# Values estimated by a neural network for materials that may not exist (not calculations)

Within ML-HSE06 + spin-orbit coupling, In0.125Al0.1875Ga0.6875N/AlN on ZnO(0001) (remark: this method failed a lab check) is found to have an electron barrier from the first layer into the second of 1.43 eV.